Machine-learning estimates, not calculations

compound  system  theory  result
monoclinic hafnium oxide  arsenic–scandium defect pair (As_Hf–Sc_Hf)  estimated HSE06  pairing energy for Fermi level at the host's own trapped hole's level (> 0 is attractive) 0.15 eV
4H-silicon carbide  germanium–magnesium defect pair (Ge_C–Mg_Si)  ML-HSE06  pairing energy for Ge_C⁰ + Mg_Si¹⁻ ⇌ (Ge_C-Mg_Si)¹⁻ (> 0 is attractive) 0.71 eV